Estimates, from a fitted model

Input parameters for AgBrCl6: ML-estimated formation energy = -0.44 eV per atom
Input parameters for Ca2BiNbO6: ML-estimated direct gap = 3.2 electron volts